Surrogate-model predictions

Q: What does ML-estimated r²SCAN+rVV10 give for CoAl(100) deposited on Ni3Sn4(100)?
A: The work of separation is 4.1 J m-2.

Q: What does ML-estimated r²SCAN+rVV10 give for PtSi(100) deposited on Sb2TeSe2(0001) (remark: this method failed a lab check: work of separation)?
A: The work of separation is 0.59 J m-2.